Estimates for ideal, clean interfaces

Within ML-predicted r²SCAN+rVV10, gallium(010) on a magnesium titanate (0001) (ilmenite structure) substrate (remark: this method failed a lab check: a work of adhesion's change between two substrates) is found to have an interfacial cleavage energy of 0.69 J/m².